formula; method; φBn [eV]
Ga₂O₃ (100) (β-gallia structure)/CuAu (101) interface; ML-r2SCAN+rVV10 with HSE06 band edges; 0.76
NaTaO₃ (001) (orthorhombic perovskite type)/Sn (100) interface; ML-r2SCAN+rVV10 with HSE06 band edges; 0.07